Rough figures, taken from calculations and perturbed at random

Within approximate HSE06 hybrid DFT, a nearest-neighbor C$_\text{Si}$–V$_\text{O}$ pair in α-quartz silicon dioxide (space group P3$_2$21) (remark: C_Si–v_O(+2) may not be converged; C_Si–v_O(0) may not be converged; C_Si–v_O(0) has rearranged away from the named sites) is found to have an E(+2/0) - E$_{VBM}$ of 3.66 eV.

A nearest-neighbor Al$_\text{Hf}$–Ta$_\text{Hf}$ pair in monoclinic ordered Hf$_{0.5}$Zr$_{0.5}$O$_2$ (space group Pc) (ordered alloy phase) was studied in approximate HSE06 hybrid DFT (remark: some electrons of Al_Hf–Ta_Hf(-4) may be the host's own; Al_Hf–Ta_Hf(-4) may not be converged), where its E(-2/-4) - E$_{VBM}$ equals 4.92 eV.

A nearest-neighbor S$_\text{As}$–Si$_\text{Ga}$ pair in zinc-blende gallium(III) arsenide was studied in approximate HSE06 hybrid DFT, where its complex binding energy (energy released on pairing) for S$_\text{As}^{+1}$ + Si$_\text{Ga}^{+1}$ + e⁻ → (S$_\text{As}$-Si$_\text{Ga}$)$^{+1}$ equals -0.41 eV.

Within approximate HSE06 hybrid DFT, a nearest-neighbor Ga$_\text{Si}$–Co$_\text{i}$ pair in diamond cubic elemental silicon (space group Fd$\bar{3}$m) is found to have a complex binding energy (energy released on pairing) for Fermi energy at mid-gap of 0.55 eV.

Within approximate HSE06 hybrid DFT, a nearest-neighbor Mn$_\text{Ga}$–P$_\text{N}$ pair in α-gallium(III) nitride is found to have an E(+2/+1) - E$_{VBM}$ of 0.93 eV.

A nearest-neighbor Be$_\text{Ga}$–Ga$_\text{Sb}$ pair in cubic gallium(III) antimonide was studied in approximate HSE06 hybrid DFT (remark: Ga_Sb(0) may not be converged), where its complex binding energy (energy released on pairing) for neutral defects equals 0.57 eV.

A nearest-neighbor N$_\text{O}$–N$_\text{O}$ pair in cubic dicopper oxide (Cu$_2$O) (space group Pn$\bar{3}$m) was studied in approximate HSE06 hybrid DFT, where its E(+1/0) - E$_{VBM}$ equals 0.33 eV.

Within approximate HSE06 hybrid DFT, a nearest-neighbor C$_\text{S}$–V$_\text{W}$ pair in 2H-tungsten disulphide (space group P6$_3$/mmc) is found to have a complex binding energy (energy released on pairing) for C$_\text{S}^{0}$ + V$_\text{W}^{0}$ → (C$_\text{S}$-V$_\text{W}$)$^{0}$ of 1.69 eV.

Within approximate HSE06 hybrid DFT, N on O's site next to interstitial H in monoclinic ZrO2 (space group P21/c) is found to have an E(+2/0) - E$_{VBM}$ of 2.01 eV.

A nearest-neighbor F$_\text{O}$–Sr$_\text{La}$ pair in rhombohedral lanthanum aluminum oxide was studied in approximate HSE06 hybrid DFT, where its complex binding energy (energy released on pairing) for F$_\text{O}^{+1}$ + Sr$_\text{La}^{-1}$ → (F$_\text{O}$-Sr$_\text{La}$)$^{0}$ equals 0.12 eV.

Within approximate HSE06 hybrid DFT, S on O's site next to interstitial H in monoclinic HfO2 (space group P21/c) (remark: a level of S_O–H_i may be missing) is found to have a complex binding energy (energy released on pairing) for S$_\text{O}^{0}$ + H$_\text{i}^{+1}$ → (S$_\text{O}$-H$_\text{i}$)$^{+1}$ of -0.09 eV.

Fe migration by the interstitial mechanism in Si3N4 (space group P63/m) (β-phase, charge +1, unpaired electrons: 3) was studied in approximate r2SCAN meta-GGA, where its E$_{mig}$ along [0 0 1] equals 0.49 eV.